| Compound | Symmetry | Method | Result |
|---|---|---|---|
| MgMoN2 | P6_3/mmc | ML-r2SCAN shifted to the HSE06 gap | refractive index at 589 nm (along c) 3.1 |
| PbRhPd | Imma | ML-r²SCAN | elastic constant (C66) 43 GPa |
| CdZn4Se4S | R3m | ML-r2SCAN+rVV10 and r2SCAN | electron polaron binding 14 meV |
| PdMn2Ti3(AsO4)6 | R3 | ML-r2SCAN+U | longitudinal sound speed 6.4 km/s |
| C2H6AlCl3Te | Pbcm | ML-r2SCAN+rVV10 shifted to the HSE06 gap | refractive index at 589 nm (along c) 1.8 |
| Ra2YBiO6 | Fm-3m | ML-r²SCAN | vibrational free energy (600 K) -112 meV/atom |
| LaAuIn | P-62m | ML-r²SCAN | vibrational free energy (200 K) -25 meV/atom |
| P63/mcm Sc5Ge3(0001) on P41212 TeO2(101) | - | ML-r2SCAN+rVV10 | interface dipole -1.8 eV |
| In2CoBi6S13 | Imm2 | ML-r2SCAN+rVV10 | highest longitudinal phonon frequency at gamma 339 cm-1 |
| BaTa2V2O11 | R-3m | ML-r²SCAN | predicted least direct gap slope with log volume -1.4 eV |
| CsLaMnI6 | P312 | ML-r2SCAN+U+rVV10 | distance to the next valence band of its spin 0.01 eV |
| Zn11V | I41/amd | ML-r²SCAN | reflectance (450 nm) 70 % |